Estimates, from a fitted model

# ML-estimated Debye temperature θ_D [K]
V0.54Ta0.46: 273
Zn0.04Ba1.17Te2: 161
Y2Te5: 198
Rb2Ni3Se3.6S0.4: 169
SrAg2PbSe4: 159
Rb2P2PbS6: 175
EuFe2Al2: 335
DySb6Ge6: 268
P63/mmc Li2GeNi: 373
ZrNd: 198
In2.4Cs5.6Te9: 115
Mg4Ni7As: 386
Ga0.44Ni0.56Co: 398
Mo5Sb1.9Al1.1: 408
EuNi2P1.59Ge0.41: 295
KBeBi: 219
LuAl10Ir2 (Cmcm, No. 63): 402
TiIrIn: 264
La3Ag2: 138